Surrogate-model predictions

At the ML-estimated r2SCAN+rVV10 level, BaTiO3(210) [P4mm] on top of SnO2(100) [P42/mnm] shows an interface separation energy of 1.05 J m⁻².
According to ML-estimated r2SCAN+rVV10, Fe3Al(110) [Fm-3m] on top of Ba2ZrO4(001) [I4/mmm] (remark: this method failed a lab check: work of separation) has an interface separation energy of 0.98 J m⁻².
At the ML-estimated r2SCAN+rVV10 level, Zn2SnO4(100) [Imma] [spinel (110)] on top of TbNiSb(110) [F-43m] shows an interface separation energy of 2.62 J m⁻².
At the ML-estimated r2SCAN+rVV10 level, Mo3B2(100) [P4/mbm] on top of SrGa4(101) [I4/mmm] shows an interface separation energy of 3.28 J m⁻².
At the ML-estimated r2SCAN+rVV10 level, MgTiO3(01-12) [R-3] on top of ZrS3(001) [P21/m] shows an interface separation energy of 0.39 J m⁻².
According to ML-estimated r2SCAN+rVV10, RuAl(110) on BN(110) (zinc blende structure) (remark: this method failed its lab check) has a work of interfacial separation per unit area of 2.37 J m⁻².
According to ML-estimated r2SCAN+rVV10, Ga2O3(10-11) [R-3c] on top of CdCN2(01-12) [R-3m] has an interface separation energy of 1.06 J m⁻².
At the ML-estimated r2SCAN+rVV10 level, Ti5Al2C3(0001) [R-3m] on top of Ho(10-11) [P63/mmc] shows an interface separation energy of 2.92 J m⁻².
At the ML-estimated r2SCAN+rVV10 level, the TiO2(001) (anatase type)/Pb(001) interface (remark: this method failed a lab check: a work of adhesion's change between two substrates) shows a work of interfacial separation per unit area of 0.51 J m⁻².
At the ML-estimated r2SCAN+rVV10 level, Y2C3(100) [I-43d] on top of ZnAl2O4(100) [Fd-3m] (remark: this method failed a lab check: work of separation) shows an interface separation energy of 2.82 J m⁻².
At the ML-estimated r2SCAN+rVV10 level, NbN(10-11) [P-6m2] on top of NbIr(101) [P4/mmm] shows an interface separation energy of 3.97 J m⁻².
At the ML-estimated r2SCAN+rVV10 level, I4/mmm TiAl3(001) on Fm-3m Rb2Se(110) (remark: this method failed a lab check: work of separation) shows an interface separation energy of 0.75 J m⁻².